| compound | space group | case | theory | E$_{f}$ [eV] |
|---|---|---|---|---|
| rhombohedral K1 Na1 O6 Ta1 W1 | #166 | neutral vacant O site, O-rich | ML-DFT-PBEsol | 6.2 |
| Rh3Co | Fm-3m | neutral Co vacancy, Co-rich | ML-DFT-r2SCAN | 1.6 |
| AlS | P3221 | neutral S vacancy, S-rich | ML-r2SCAN+rVV10 | 3.9 |
| YIr | Pm-3m | neutral Ir vacancy, Ir-rich | ML-DFT-r2SCAN | 1.1 |
| monoclinic Ba1 Ga1 Sn2 | #11 | neutral vacant Sn site, Sn-rich | ML-DFT-r2SCAN | 0.6 |
| orthorhombic Ag4 K3 Rb1 Se4 | #62 | neutral vacant Se site, Se-rich | ML-DFT-r2SCAN | 2.5 |
| In3AlAs4 | I-42m | neutral As vacancy, As-rich | ML-r2SCAN+rVV10 | 3.1 |
| Sb2GeSe4 | R-3m | neutral Ge vacancy, Ge-rich | ML-r2SCAN+rVV10 | 0.1 |
| Sr3Hf2CoH8 | Pmn21 | neutral Sr vacancy, Sr-rich | ML-r2SCAN+rVV10 | 2.6 |
| Na2ZnSn | P63/mmc | neutral Zn vacancy, Zn-rich | ML-r2SCAN+rVV10 | 1.0 |
| PtVTe4 | P2/m | neutral Te vacancy, Te-rich | ML-DFT-r2SCAN | 1.4 |
| orthorhombic As4 B2 Ba3 | #19 | neutral vacant As site, As-rich | ML-DFT-r2SCAN | 3.0 |
| GaHf3N2 | P63/mmc | neutral N vacancy, N-rich | ML-DFT-r2SCAN | 3.8 |
| orthorhombic Mg3 Ni1 Y1 | #63 | neutral vacant Y site, Y-rich | ML-r2SCAN+rVV10 | 2.9 |
| trigonal Co7 Ni2 | #162 | neutral vacant Ni site, Ni-rich | ML-DFT-r2SCAN | 1.7 |
| rhombohedral Cd2 Ni1 Pt3 | #166 | neutral vacant Pt site, Pt-rich | ML-DFT-r2SCAN | 1.5 |